Machine-learned estimates follow: all values approximate what the named method would give, and none is a calculation or measurement. Some random noise has been added.

Using ML-predicted hybrid DFT (HSE06), we find that the binding energy (drop in energy from two distant neutral defects to one neutral pair) for a single Ba atom replacing W as a nearest neighbour of As on the W sublattice in ML WSe2 is 1.37 eV.
[ML-predicted hybrid DFT (HSE06)] The binding energy (positive if they attract) (between neutral defects) for Cu on Al's site next to interstitial Cu in theta-Al2O3 (C2/m) is 5.2 eV.
Modelling nickel at an interstitial site paired with a substitutional iron impurity at the zinc site (Niᵢ–Fe_Zn) in zinc-blende ZnTe with ML-predicted hybrid DFT (HSE06), one finds that the binding energy (positive if they attract) (between neutral defects) is about 0.9 eV.
At the ML-predicted hybrid DFT (HSE06) level, the association energy (energy released on pairing) for neutral pair from neutral constituents for Br on Si's site next to interstitial Pt in diamond cubic Si (Fd-3m) is 1.9 eV.
The short answer is that the ML-predicted DFT (r2SCAN) relaxed separation energy per unit area for the Au(001)/VN(110) interface with a sheet density of 1.1e15 F atoms per cm² (remark: not checked against measurements) is 0.0 J m⁻².
The relaxed separation work for the Pt(111)/InTaO4(-111) boundary decorated with 6.3e14 C atoms per square centimetre (remark: this method failed a lab check: a work of adhesion's change between two substrates), according to ML-predicted r2SCAN+rVV10, is 1.3 J m⁻².
At the ML-predicted DFT (r2SCAN) level, the segregation energy (negative when the best interface site is more stable than a site inside the semiconductor) for an interface between TaMoN and Ge(001) containing substitutional Sb (remark: an idealized interface) is about -1.3 eV.
In the case of the defect in Si made by adding an interstitial Au atom to a single Se2V defect (remark: all defects neutral), the interstitial trapping energy from ML-predicted hybrid DFT (HSE06) is 4.1 eV.
ML-predicted hybrid DFT (HSE06) E_b for neutral defects (positive means attraction) for Se on Ge's site next to Zr on Ge's site in zinc-blende SiGe (F-43m, an ordered alloy): about 1.2 eV.
Q: What is the ML-predicted DFT (r2SCAN) dopant segregation energy for Ti3Ir on Si(110) with interstitial Na at the interface (remark: an idealized interface)? A: about -0.87 eV.
[ML-predicted hybrid DFT (HSE06)] The cluster binding energy (isolated neutral vacancy and dopants minus the neutral cluster) for the AsAl3V cluster in Si is about 5.1 eV.
With ML-predicted DFT (r2SCAN), the dopant segregation energy (positive if the dopant prefers the semiconductor interior to every interface site) for an interface between ScGa2 (relaxed from COD 1523235) and Si(001) containing a single F interstitial (remark: an idealized interface) is about -3.0 eV.
